Crystal  Functional  Density (d) [g/cm3]
amorphous Ti49As44Mg7 oxide  an ML model of a learned potential  3.90
glassy Ga11Ge23Se55Si11  an ML model of a learned potential  4.27
glassy Sc0.54Si0.25Ti0.21O1.73  an ML model of a learned potential  3.50
amorphous Si79Ta14Y7 oxide  an ML model of a learned potential  3.06